Estimated by a model fitted to DFT

| Crystal | Symmetry | Case | Method | Binding energy (energy cost of separating the pair) for Fermi level in the middle of the gap [eV] |
|---|---|---|---|---|
| wurtzite GaN | P63mc | As on N's site next to interstitial F | surrogate HSE06 | 0.16 |